Predictions of a model fitted to DFT for real and hypothetical materials (not calculations):

Crystal, Space group, System, Functional, Result
HgSnCl4, "C2/c, #15", -, ML-DFT (r2SCAN), r2SCAN gap without the coupling 2.48 eV
Ca2Pd3InSb4, P-4m2, -, ML-r2SCAN+rVV10, resistivity times mean free path 27.6 ×10⁻¹⁶ Ω m²
CsRbAgP, P21/m, at 300 K, ML-r2SCAN+rVV10, lattice thermal conductivity in 100 nm grains 0.78 W/(m K)
BeMoC2, "P63/mmc, #194", -, ML-DFT (r2SCAN), interband ε2 (1 eV) 15.9
RuNiPtAu, "I-4m2, #119", -, ML-DFT (r2SCAN), universal anisotropy index 0.73
KTlFe2Cl8, "P1, #1", -, ML-r2SCAN+U+rVV10, largest spin moment within a sphere 3.94 μB
Y3S4(10-11) slab, "R-3m, #166", -, ML-r2SCAN+rVV10, tensile surface stress averaged over directions 0.71 N/m
Ba2Zn2ClF7, "P21/m, #11", -, ML-r2SCAN+U, vibrational free energy (100 K) 34.9 meV/atom
Sr2SnGe2, "Cmmm, #65", -, ML-DFT (r2SCAN), formation energy with spin-orbit coupling -0.62 eV/atom
GaAs/In0.4375Al0.375Ga0.1875P interface on InP(001), -, -, ML-HSE06 + SOC, estimated second layer's gap 1.69 eV
Mg3Cr2O7, "Cmc21, #36", -, ML-r2SCAN+U, net moment 0.094 μB/atom
CaTaMoO6, "P42nm, #102", 300 K, ML-r2SCAN+U, heat capacity weighted anharmonic linewidth percent of frequency 3.88
LaTiClF6, Imm2, -, ML-DFT (r2SCAN), reflectance below the gap 0.0571
Ir3O4, "C2/m, #12", -, ML-r2SCAN+rVV10, Debye temperature of the mean phonon frequency 717 K
V6Zr2CO6, Fm-3m, -, ML-DFT (r2SCAN), density 6.04 g/cm³
NiGd2PtO5, P4/mbm, -, ML-hybrid DFT (HSE06), reflectance below the gap 0.158